Surrogate-model predictions for possibly hypothetical materials (not first-principles results)

| compound | space group | theory | remark | result |
|---|---|---|---|---|
| (001) C8H12O8Si surface | P-421c, No. 114 | ML-r²SCAN+rVV10 | - | E_vac − E_VBM 5.98 eV |
| TaRhSe4 in bilayer form | - | ML-r²SCAN+rVV10 | this method failed a lab check | W_sep 0.341 J m-2 |